# A fitted model's guesses for known or invented materials

With ML-r2SCAN with HSE06 band edges, we obtain for N incorporated on the O sublattice in cubic SnCa6O8 in Fm-3m, #225 (remark: further charges may be stable) an acceptor ionization energy (0/1-) of 2.55 eV. With ML-DFT-r2SCAN, we obtain for orthorhombic In3Pt2Al2Sc in Amm2, #38 a bulk modulus B0 of 108 GPa. With ML-r2SCAN+rVV10, we obtain for Al0.45Ge0.29As0.26 glass (remark: a learned potential made the glass) a gravimetric density of 4.44 g cm⁻³. With ML-r2SCAN+rVV10 with HSE06 band edges, we obtain for TiN(001) on YPO4(100) (zircon structure) a Schottky barrier to the conduction band of 2.50 eV. With ML-r2SCAN+rVV10, we obtain for the C40-type TaSi2 (10−11)/Hf (0001) interface (remark: this method failed a lab check) an interfacial work of separation of 4.09 J m⁻². With ML-DFT-r2SCAN, we obtain for (Be,Yb)Ox-inserted amorphous SiO2/HfO2 at a cation dose of 3.6×10¹⁴ cm⁻² (50% Be, 50% Yb) (remark: a learned potential made the glass; this method failed a lab check; the HfO2 is largely crystalline) a ΔVt of -0.139 V. With ML-r2SCAN+rVV10, we obtain for C4H10SrN8O6 in P-1 a ΔHf of -0.59 eV/atom. With ML-r2SCAN+rVV10, we obtain for amorphous Y48Ti19Al17B16 oxide (remark: a learned potential made the glass) a gravimetric density of 4.32 g cm⁻³. Calculations on hexagonal TlMgEr in P63mc, #186 with ML-DFT-r2SCAN yield a room-temperature resistivity of 24.7 μΩ cm. Calculations on LuFe(AsO3)2 in R-3 with ML-DFT-HSE06 yield a ΔHf of -1.90 eV/atom. With ML-DFT-r2SCAN, we obtain for monoclinic NbLaCa2O6 in P21/c, #14 (at 300 K) an isotopically pure κph of 1.76 W/m-K. With ML-DFT-r2SCAN, we obtain for Hf2Sn3Ir in R-3m a ħω_p of 3.56 eV. Calculations on P63/mmc MoS2(0001) on Pmn21 Cu2CdSiS4(010) with ML-r2SCAN+rVV10 (remark: this method failed a lab check) yield an interfacial work of separation of 0.31 J m⁻². With ML-r2SCAN with HSE06's shift, we obtain for amorphous Sb25As15Se60 (remark: a learned potential made the glass; this method failed a lab check) an estimated Tauc gap energy ET of 1.40 eV. Calculations on K incorporated on the Ba sublattice in orthorhombic Ag2BaGeSe4 in I222, #23 with ML-DFT-HSE06 (remark: further charges may be stable) yield an acceptor ionization energy (0/1-) of 0.02 eV. Calculations on Ca incorporated on the Ir sublattice in monoclinic V2IrGaO8 in Cm, #8 (in the growth that favours it most) with ML-r2SCAN with HSE06 band edges (remark: further charges may be stable) yield a ΔHf (EF = E_VBM + Eg/2) of 1.36 eV.